Estimates for ideal, clean interfaces

We ran estimated r2SCAN+rVV10 on ζ-Fe2N-type ditungsten carbide (010) on cubic MgAu(111) and found that its ideal work of separation (W_sep) is 2.98 J/m2.